Properties predicted by machine learning for possibly hypothetical materials (not simulated directly)

| crystal | space group | functional | estimated energy gap [eV] |
|---|---|---|---|
| SrBaSF2 | I4mm | ML-HSE06 | 4.13 |